Values estimated by a neural network (not calculations)

Compound; Method; Remark; Hole barrier from the first layer into the second [eV]
In0.25Ga0.75As/In0.5Al0.5As0.875Sb0.125 on AlAs(001); ML-HSE06 with spin–orbit coupling; this method failed a lab check; -0.04